Estimates, from a fitted model

# ML-estimated energy of formation [eV atom⁻¹]; ML-estimated volume per atom [Å³]; ML-estimated shear modulus G [GPa]; ML-estimated melting point [K]
Fe23Ir6: -0.06 12.7 78 1681
Os1 S1 Sn1: -0.31 18.1 90 1516
Cu1 O2 Rb2: -1.2 21 14 1064
Au1 Br1 O1: -0.10 21 14 643
Pt6 Zr1: -0.61 15.6 90 2079
Mo1 N3 Na3: -0.47 15.2 27 1033
Co1 Ni5: -0.03 10.9 90 1658
NaGaH<sub>2</sub>CO<sub>5</sub>: -1.7 10.1 27 890